- Ca2Zr3PHO11 in Pnma: ML-r2SCAN shifted to the HSE06 gap refractive-index anisotropy at 589 nm 0.037
- Ta2Mo3 in I4/mmm: ML-r2SCAN meta-GGA elastic modulus c44 82.0 GPa
- cubic ZrMo2(110)/MoSi2-type OsAl2(001) Schottky contact: ML-r2SCAN+rVV10 with HSE06 band edges (remark: this method failed a lab check) p-type Schottky barrier 0.45 eV
- Na2GeO3 in P2_1/c, at 300 K: ML-r2SCAN meta-GGA phonon frequency below which 50% of the heat is carried 57.3 1/cm